Machine-learning estimates, not calculations

[ML-estimated HSE06] m-HfO2, Cd at a site normally held by Hf paired with a single Si atom replacing Hf at nearest-neighbour distance (remark: shallow levels aren't counted): ε(-1/-2) above the valence band maximum = 1.39 eV
[surrogate HSE06] 4H-CSi, vanadium at an interstitial site paired with phosphorus incorporated on the carbon sublattice: binding energy Eb for Fermi energy at the conduction band edge (positive = bound) = 0.8 eV